Neural-network predictions for known or invented materials.

* a-HfO2 with a crystalline Zn3MoN4 overlayer, with 4.5 interfacial O atoms per nm²: ML-r²SCAN (remark: a learned potential made the glass) unrelaxed work of separation 3.3 J m-2
* Ag2BiScS4 in P2/m, (010) surface: ML-r²SCAN IP 5.1 eV
* C10H22F4Cu2N2 in P2_1/c: ML-r2SCAN+rVV10 formation energy per atom -0.4 eV/atom
* amorphous gallium-germanium-antimony-selenium (17 at.% Ga, 19 at.% Ge, 14 at.% Sb and 50 at.% Se): ML-r2SCAN+D3 (remark: a learned potential made the glass) formation energy per atom (ΔE_f) -0.3 eV/atom
* InCaCsS3 in Pnma: ML-r2SCAN0 (remark: without LO-TO splitting) highest optical phonon frequency at Γ 363 cm⁻¹
* Ca4FeAsO14 in Pm, (001) surface, from the bulk band edges: ML-r2SCAN+U IP 6.0 eV
* K6MgBr8 in Fm-3m: ML-r2SCAN+rVV10 formation energy per atom -1.9 eV/atom
* Ca8P4Te3 in C2/m: ML-r2SCAN+rVV10 estimated VBM–CBM gap 0.9 eV